# Surrogate-model predictions for real and hypothetical materials

ML-r2SCAN and HSE06 run on K3RbScPtF11 (space group P4/mbm) finished: ε∞ = 2.14
ML-r2SCAN+rVV10 run on PrHoY2 (space group R3m) (remark: 4f levels left out) finished: predicted band-gap energy = 0.00 eV
ML-r²SCAN run on V4C5 (space group I4/m), (001) surface finished: surface energy γ = 1.36 J/m²
ML-r2SCAN+rVV10 run on CdNi5 (space group P6/mmm), (20-21) surface plane finished: surface energy γ = 2.07 J/m²
ML-r²SCAN run on Co2Si (space group Fm-3m) finished: bulk modulus = 203 GPa
ML-r2SCAN on a learned potential's paths run on PdCuAsO (space group P-3m1), migration of the oxygen vacancy, path: the easiest finished: activation energy for migration = 1.20 eV
ML-r²SCAN run on SrCaSn2O6 (space group P4/mmm), (001) surface plane finished: E_vac − E_VBM = 4.97 eV
ML-r²SCAN run on Sm7Ho4Ac (space group P-1), (-112) surface plane finished: workfunction = 3.26 eV